Machine-learned estimates follow: all values approximate what the named method would give, and none is a calculation or measurement. Some random noise has been added.

Surrogate r²SCAN+rVV10 | the Hf(0001)/Pd₂Si(112̄1) interface after the addition of 2.8 atoms/nm² of aluminum (remark: this method has passed no lab check, and failed one on pairs that react) | impurity-modified work of separation | 3.66 J/m^2
Going by surrogate r²SCAN+rVV10, the relaxed separation work (lower of the values for leaving the impurity on the film or on the substrate) for Pd(111) bonded to PtCoO₂(112̄0) with fluorine at a coverage of 3/4 ML in between (remark: this method has passed no lab check, and failed one on pairs that react) should be about 2.86 J/m^2.
The short answer is that the surrogate r2SCAN meta-GGA work of separation after relaxation for the In(101)-on-Hf-terminated SrHfO₃(101) interface carrying chlorine at a coverage of 1.14 ML (remark: not checked against measurements) is about 0.2 J/m^2.
Our surrogate r2SCAN meta-GGA estimate of the work of separation (relaxed separated slabs minus the joined interface, per unit area, with the impurity on its preferred side) for the Sb(0001)/Nb-terminated NbB₂(0001) junction incorporating fluorine at 12.9 atoms per nm² (remark: not checked against measurements) is 0.0 J/m^2.
In surrogate r2SCAN meta-GGA, the work of separation associated with the Ta(110)/C54-type TiSi₂(010) stack with 1.0e15 atoms/cm² of oxygen between the layers (remark: not checked against measurements) is 1.3 J/m^2.
Method: surrogate r²SCAN+rVV10; property: work of separation; structure: Au(001) in contact with MoO₂(010) across an interface containing 5.6e14 atoms/cm² of hydrogen (remark: this method has passed no lab check, and failed one on pairs that react); value: 0.6 J/m^2.
